{"compound": "magnesium tetrahydroborate", "space_group": "No. 84", "method": "ML-r2SCAN", "mh* (ab plane) [m_e]": 2.45}
{"compound": "Ba₆Bi₁₁As₁₁", "space_group": "No. 65", "method": "ML-r2SCAN", "daylight transmittance of a 10 nm film [%]": 24.8}
{"compound": "Mg₄Ti₂Ga₁₈Ni₃Pd₅", "space_group": "No. 156", "method": "ML-r2SCAN", "resistivity–mean free path product (ρλ) [×10⁻¹⁶ Ω m²]": 19.2}
{"compound": "NaCa₃Be₃(BO₃)₃F₄", "space_group": "No. 160", "method": "ML-r2SCAN", "magnitude of the piezoelectric charge constant under hydrostatic pressure [pC/N]": 0.93}
{"compound": "MgYIn₅", "space_group": "No. 123", "method": "ML-r2SCAN", "interband imaginary permittivity ε″ at 1 eV": 49.4}
{"compound": "rhodium(IV) oxide", "space_group": "No. 81", "system": "at 300 K", "method": "ML-r2SCAN", "κL,c [W/(m K)]": 60}
{"compound": "LaPt₃", "space_group": "No. 166", "method": "ML-r2SCAN", "K/μ": 3.08}
{"compound": "SrZnSi₂O₆", "space_group": "No. 15", "method": "ML-r2SCAN + SOC", "electronic band gap at the r2SCAN+SOC level [eV]": 4.76}
{"compound": "KRbCrO4", "space_group": "P3m1", "method": "ML-r2SCAN", "band gap Eg neglecting spin-orbit coupling (r2SCAN) [eV]": 3.37}
{"compound": "film of CuSe₂(001) (Pnnm) on Ge₃N₄(10-10) (P31c)", "method": "ML-r2SCAN+rVV10", "interface dipole Δ [eV]": 0.07}
{"compound": "Sr₂Au₂Pt", "space_group": "No. 71", "method": "ML-r2SCAN", "cell volume per atom [A^3/atom]": 25.2}
{"compound": "CuPd₂O₅", "space_group": "No. 15", "method": "ML-r2SCAN+rVV10", "highest spin moment in any atom-centred sphere [μB]": 0.58}